# Estimates from a network trained on simulations for possibly hypothetical materials (not simulated directly)

formula; space group; case; theory; remark; ε(0/1-) − E_v [eV]
CdAlSbTe; R3m; In-for-Sb substitution; ML-HSE06; further charges may be stable; 0.62
BaSr2AlO4F; I4/mcm; N-for-O substitution; ML-HSE06; further charges may be stable; 2.66
Sn2Pb3O10; R3m; Bi-for-Pb substitution; ML-PBE0; further charges may be stable; 1.75
arsenic(III) selenide; C2/m; vacant Se site; ML-DD-RSH-CAM; further charges may be stable; 0.65
W3Se4S2; Cmmm; interstitial H; ML-r²SCAN+rVV10 with HSE06 band edges; further charges may be stable; 1.30
Nb2Si2SnSO11; P21/c; Pt on O's site; ML-r²SCAN+rVV10 with HSE06 band edges; further charges may be stable; 1.81
Ca3OSe2; Cc; Na-for-Ca substitution; ML-r²SCAN+rVV10 with HSE06 band edges; further charges may be stable; 0.87
MgFe2O6; P-31m; Yb-for-Fe substitution; ML-r²SCAN with HSE06 band edges; further charges may be stable; 1.44
β-Ca3Al2N4; -; Ga-for-Al substitution; ML-r²SCAN with HSE06 band edges; further charges may be stable; 3.67
Sr2GaAlSe5; Cmc21; Mo-for-Ga substitution; ML-r²SCAN+rVV10 with HSE06 band edges; further charges may be stable; 1.86
copper vanadium selenide; P-43m; F-for-Se substitution; ML-r²SCAN with HSE06 band edges; further charges may be stable; 1.25
MgZnO2; Pmc21; In on Zn's site; ML-DD-RSH-CAM; further charges may be stable; 5.92
Ca5ZnO6; C2/m; Ni-for-Zn substitution; ML-HSE06; further charges may be stable; 4.29
Zn2TeSe; R3m; Ta on Te's site; ML-HSE06; further charges may be stable; 0.88
diarsenic trisulfide; P-1; Pb-for-As substitution; ML-HSE06; further charges may be stable; 0.72
ZnIr2S4; C2/m; S on Ir's site; ML-r²SCAN with HSE06 band edges; further charges may be stable; 0.65